# Learned estimates of DFT results for known or invented materials

Q: What does ML-r²SCAN+rVV10 give for cubic SrTiO3(100) on orthorhombic YFeO3(100) (remark: this method failed a lab check)?
A: The separation work is 2.0 J/m^2.

Task: estimate the ML-r²SCAN+rVV10 result for L21 Co2FeAl(110) on orthorhombic SrZnO2(101), coincidence cell 2 (remark: this method failed a lab check).
Answer: separation work 1.2 J/m^2

Q: What does ML-r²SCAN+rVV10 give for cubic PbTe(100) on cubic GaP(110), coincidence cell 2 (remark: this method failed a lab check)?
A: The separation work is 0.4 J/m^2.

Task: estimate the ML-r²SCAN+rVV10 result for rock-salt HoAs(100) on cubic Fe(100) (remark: this method failed a lab check).
Answer: separation work 2.1 J/m^2

Task: estimate the ML-r²SCAN+rVV10 result for cubic LaPt2(100) on cubic PbS(110) (remark: this method failed a lab check).
Answer: separation work 1.7 J/m^2

Q: What does ML-r²SCAN+rVV10 give for P6222 NbGe2(10-10) on Fm-3m MgO(100), fit 2 (remark: this method failed a lab check)?
A: The separation work is 0.9 J/m^2.

Q: What does ML-r²SCAN+rVV10 give for antiperovskite Sr3BiN(110) on orthorhombic BiInO3(010) (remark: this method failed a lab check)?
A: The separation work is 1.4 J/m^2.

Q: What does ML-r²SCAN+rVV10 give for cubic Ag2O(100) on rock-salt TmN(100) (remark: this method failed a lab check)?
A: The separation work is 1.9 J/m^2.

Q: What does ML-r²SCAN+rVV10 give for marcasite-type CuSe2(001) on cubic BeSe(100) (remark: this method failed a lab check)?
A: The separation work is 0.7 J/m^2.

Task: estimate the ML-r²SCAN+rVV10 result for orthorhombic BaMgF4(010) on orthorhombic SrSnO3(101), coincidence cell 3 (remark: this method failed a lab check).
Answer: separation work 1.0 J/m^2

Task: estimate the ML-r²SCAN+rVV10 result for antiperovskite Ti3AlN(100) on cubic Dy2O3(110) (remark: this method failed a lab check).
Answer: separation work 1.8 J/m^2

Q: What does ML-r²SCAN+rVV10 give for bcc W(110) on tetragonal HgCdTe2(100) [zincblende (110)] (remark: this method failed a lab check)?
A: The separation work is 2.1 J/m^2.

Q: What does ML-r²SCAN+rVV10 give for tetragonal LaOCl(001) on tetragonal PdSe(001) (remark: this method failed a lab check)?
A: The separation work is 0.4 J/m^2.

Q: What does ML-r²SCAN+rVV10 give for cubic FeNi3(110) on fcc Al(111), coincidence cell 4 (remark: this method failed a lab check)?
A: The separation work is 4.3 J/m^2.

Q: What does ML-r²SCAN+rVV10 give for rhombohedral Ni3C(11-23) on cubic CsF(100) (remark: this method failed a lab check)?
A: The separation work is 0.6 J/m^2.

Q: What does ML-r²SCAN+rVV10 give for Pm-3m NbIr3(110) on Pm-3m YbPd(110) (remark: this method failed a lab check)?
A: The separation work is 3.7 J/m^2.